{"formula": "rhombohedral Au2Sn2AgGa2La4", "sg": "No. 160", "xc": "ML-r2SCAN", "imaginary part of the dielectric function at 633 nm": 19.2}
{"formula": "tetragonal Al8Pd4Sc", "sg": "No. 139", "xc": "ML-r2SCAN", "imaginary part of the dielectric function at 633 nm": 18.0}
{"formula": "tetragonal Ir3Cu5Co27Hf6Tb3", "sg": "No. 115", "xc": "ML-r2SCAN", "imaginary part of the dielectric function at 633 nm": 24.0}
{"formula": "hexagonal Rh3Cu3Co6Al10Ca6", "sg": "No. 186", "xc": "ML-r2SCAN", "imaginary part of the dielectric function at 633 nm": 17.2}
{"formula": "tetragonal Pd2Ag6Zn4Mg9", "sg": "No. 123", "xc": "ML-r2SCAN", "imaginary part of the dielectric function at 633 nm": 15.5}
{"formula": "orthorhombic RuAu3Ni", "sg": "No. 63", "xc": "ML-r2SCAN", "imaginary part of the dielectric function at 633 nm": 25.2}
{"formula": "orthorhombic Mg2YLa2", "sg": "No. 65", "xc": "ML-r2SCAN", "imaginary part of the dielectric function at 633 nm": 19.6}
{"formula": "Pr2AuSb3", "sg": "Pnma", "xc": "ML-r2SCAN", "imaginary part of the dielectric function at 633 nm": 21.0}
{"formula": "monoclinic Ru5Mn2", "sg": "No. 15", "xc": "ML-r2SCAN", "imaginary part of the dielectric function at 633 nm": 44.4}
{"formula": "orthorhombic Fe6Hf5Sc", "sg": "No. 71", "xc": "ML-r2SCAN", "imaginary part of the dielectric function at 633 nm": 25.4}
{"formula": "orthorhombic Al4NiLa", "sg": "No. 51", "xc": "ML-r2SCAN", "imaginary part of the dielectric function at 633 nm": 28.0}
{"formula": "LaZn3O4", "sg": "Pm-3n", "xc": "ML-r²SCAN+U", "imaginary part of the dielectric function at 633 nm": 0.7}